rhombohedral GeBi2Te4 (R-3m) by ML-r2SCAN+rVV10 → mass per unit volume 7.3 g/cm3
triclinic NaCe4Tl9Ag2Br24 (P-1) by ML-r2SCAN+U+rVV10 → mass per unit volume 5.5 g/cm3
hexagonal Mn3SiO5 (P-6) by ML-r2SCAN+rVV10 → mass per unit volume 4.4 g/cm3
orthorhombic Ca2Mg3BP3O14 (P212121) by ML-DFT (r2SCAN) → mass per unit volume 3.1 g/cm3
tetragonal ScYCu6 (P4/mmm) by ML-DFT (r2SCAN) → mass per unit volume 7.2 g/cm3
trigonal Fe5AlH4 (P-3m1) by ML-DFT (r2SCAN) → mass per unit volume 6.3 g/cm3
Ba2Ag2HfS5 (C2/m) by ML-DFT (r2SCAN) → mass per unit volume 5.8 g/cm3
tetragonal Mg16HfSn15P32 (I-4) by ML-DFT (r2SCAN) → mass per unit volume 3.5 g/cm3
tetragonal Cu2NiGe (P4mm) by ML-DFT (r2SCAN) → mass per unit volume 8.9 g/cm3
monoclinic CsBiGeS4 (P21/c) by ML-r2SCAN+rVV10 → mass per unit volume 4.5 g/cm3
tetragonal Sc13O16(CrO4)2 (I-4c2) by ML-r2SCAN+U → mass per unit volume 4.0 g/cm3
tetragonal Ag2W2O7 (I-4) by ML-DFT (r2SCAN) → mass per unit volume 7.3 g/cm3
HfMnAs2 (P-6m2) by ML-DFT (r2SCAN) → mass per unit volume 8.5 g/cm3
orthorhombic ordered Rb0.5Li1.5BeF4 (Pmma) by ML-DFT (r2SCAN) → mass per unit volume 3.0 g/cm3
monoclinic ordered KSr0.5Ba0.5Cl3 (P21/c) by ML-r2SCAN+rVV10 → mass per unit volume 2.6 g/cm3
cubic Sc4Ge3 (I-43d) by ML-r2SCAN+rVV10 → mass per unit volume 4.8 g/cm3